Surrogate-model predictions

formula & functional & remark & separation work [J m-2] \\
\hline
ZrH$_2$(112) (I4/mmm)/Tb$_2$O$_2$Te(103) (I4/mmm) & estimated r2SCAN+rVV10 & this method failed a lab check: work of separation & 1.54 \\